Rough figures, taken from calculations and perturbed at random

approximate r2SCAN gives N_i^-1 in MoS2 [P63/mmc] (bulk 2H) a diffusion barrier (within the (0 0 1) plane) of 1.83 eV.
approximate r2SCAN gives the interstitial F atom in the -1 charge state in β-Ga2O3 a migration barrier (along [0 1 0]) of 0.4 eV.
approximate r2SCAN predicts that O-site F with an adjacent O vacancy, q = +1 in SnO (tetragonal) has an activation energy for migration (within the (0 0 1) plane) of 1.74 eV.
approximate r2SCAN predicts that Ge_Ti–V_Ti pair with charge -4 in TiO2 [I41/amd] (anatase) (remark: The r2SCAN search in 96 sites also met a path whose top is at only about 2.0 eV) has a migration enthalpy (within the (1 0 -1) plane) of 2.43 eV.
approximate r2SCAN gives Ge on the Nb site paired with a Nb vacancy in bcc Nb a diffusion barrier (in all three dimensions) of 1.1 eV.
approximate r2SCAN gives the +1 state of As interstitial in germanium a migration energy (in all three dimensions) of 0.58 eV.
approximate HSE06 predicts that the 0 state of C on the O site paired with a O vacancy in θ-Al2O3 (remark: r2SCAN's barrier changed by +0.39 eV from the smaller supercell to the larger, so it may not be converged in the cell's size) has a migration barrier (along [0 1 0]) of 3.41 eV.
approximate r2SCAN gives the +3 state of substitutional Cl on the O sublattice diffusing with a O vacancy in ZrO2 [P21/c] (monoclinic) an energy barrier for diffusion (excluding formation) (within the (1 0 0) plane) of 1.62 eV.
approximate HSE06 gives the +2 state of Be in interstitial configuration in HfO2 [P21/c] (monoclinic) a migration barrier (along [0 0 1]) of 0.63 eV.
approximate r2SCAN gives Sn hopping via vacancies in InP [F-43m] (zinc-blende, on In's site, paired with a vacancy of In, charge -2) a migration barrier (in all three dimensions) of 1.89 eV.
approximate r2SCAN gives Sn on Co moving with a neighbouring V_Co in fluorite-type CoSi2 (remark: In r2SCAN the search met a form with two or more host atoms on other elements' sites, 1.5 eV under the path's top) a migration enthalpy (in all three dimensions) of 3.04 eV.
approximate HSE06 gives W on interstitial sites with charge 0 in GaAs (zinc-blende) (remark: At the highest saddle the closed shell isn't the lowest electronic state; If the spin changes on the way, to 2 unpaired electrons, the barrier in r2SCAN in the smaller cell could be as low as 1.54 eV) a rate-limiting migration barrier (in all three dimensions) of 2.1 eV.